NiSi2N3(130) surface [Cmc2_1, no. 36], from the bulk band edges by ML-r²SCAN -> valence band maximum below the vacuum level 5.06 eV
junction between InAs and InxGa1−xAs (x = 0.375) (substrate: In0.875Al0.125As(001)) by ML-HSE06 + SOC (remark: this method failed a lab check) -> Ev(InAs) - Ev(In0.375Ga0.625As) -0.14 eV
Pm-3m VIr3(110) on P-31m PbSb2O6(10-11) by ML-r2SCAN+rVV10 (remark: this method failed a lab check) -> W_sep 2.53 J/m2
ordered Sb2Se2.625S0.375 [P-1, no. 2], H in an interstitial position by an ML model of the study of a defect (r2SCAN+rVV10, against HSE06's band edges) (remark: further charges may be stable) -> defect formation energy for a midgap Fermi level, minimized over the allowed atomic chemical potentials 0.98 eV
double perovskite Sr2InSbO6 by ML-r²SCAN -> predicted band gap Eg 2.62 eV
junction between In0.1875Al0.0625Ga0.75As and GaAs1−xPx (x = 0.1875) (substrate: InP(001)) by ML-HSE06 + SOC (remark: this method failed a lab check) -> Ev(In0.1875Al0.0625Ga0.75As) - Ev(GaAs0.8125P0.1875) -0.07 eV
magnesium cadmium telluride MgCd2Te3 [Cc, no. 9], In replacing Cd by ML-HSE06 (remark: further charges may be stable) -> (0/+) donor level above the valence band 2.02 eV
KNaI2F12(100) surface [C2, no. 5], from the bulk band edges by ML-r²SCAN -> valence band maximum below the vacuum level 8.46 eV
amorphous Ta2O5-Li2O-TiO2 (31.9 mol% TiO2 and 18.5 mol% Li2O, balance Ta2O5) by ML-r2SCAN+rVV10 (remark: a learned potential made the glass) -> ρ 6.51 g/cc
cubic InP(110)/cubic Rb2TeCl6(111) heterostructure by ML-r2SCAN+rVV10 with HSE06 band edges -> Ev(InP) - Ev(Rb2TeCl6) 1.86 eV
Ag3SbTe4 [Iba2] by ML-r²SCAN -> low-frequency dielectric constant 15.9
intermetallic ScRh5Al [P4/mmm, no. 123] by ML-r²SCAN -> incompressibility 196 GPa
Ba(110) on K-ended KMgF3(001) (cubic perovskite structure) by ML-r2SCAN+rVV10 with HSE06 band edges -> n-SBH 1.89 eV
aluminum tin telluride AlSnTe3 [P-31m, no. 162], (2-1-11) slab, from the bulk band edges by ML-r2SCAN+rVV10 -> valence band maximum below the vacuum level 5.35 eV
Sb2TeSeS [R3m, no. 160], vacant Te site by ML-HSE06 (remark: further charges may be stable) -> (-/0) acceptor level above the valence band 0.40 eV
intermetallic V6Mo [R-3, no. 148] by ML-r²SCAN -> shear modulus 42.3 GPa